Machine-learning estimates, not calculations

With ML-estimated HSE06, we obtain for Zr substituting for Hf beside I on the O site in polar orthorhombic HfO2 (space group Pca21) (remark: shallow levels aren't counted) a +5/+3 level below the conduction band minimum of 5.64 eV.
With estimated HSE06, we obtain for a nearest-neighbor pair of a manganese atom at an interstitial site and a Fe_i interstitial in theta-Al2O3 (space group C2/m) (remark: shallow levels aren't counted) a CBM-referenced depth of ε(+4/+3) of 5.31 eV.
With estimated HSE06, we obtain for substitutional Fe on the Ga site directly beside Li occupying one Ga site in zinc-blende GaAs (space group F-43m) (remark: shallow levels aren't counted) a transition level below conduction band (0/-1) of 1.19 eV.